# Predictions of a model fitted to DFT for materials that may not exist (not simulated directly)

Crystal; Functional; Minimum interfacial distance [Å]
hexagonal BN(0001)/cubic Nb3Al2C(100); ML-r²SCAN+rVV10; 2.21
tetragonal HgCdTe2(112) [zincblende (110)]/orthorhombic YScO3(110); ML-r²SCAN+rVV10; 2.11
orthorhombic Cu2GeTe3(101)/hexagonal Ti5Si3(10-10); ML-r²SCAN+rVV10; 2.42
tetragonal MnPd(001)/tetragonal Mo5Si3(101), coincidence cell 3; ML-r²SCAN+rVV10; 2.44
cubic LiZn(111)/triclinic Ca2V2O7(001); ML-r²SCAN+rVV10; 1.79
cubic ZnGa2O4(100)/cubic ScN(100); ML-r²SCAN+rVV10; 1.95
orthorhombic TaNi3(100)/cubic CdTe(100); ML-r²SCAN+rVV10; 2.51
I4/mcm Co2B(101) on Fm-3m LaSe(100); ML-r²SCAN+rVV10; 2.44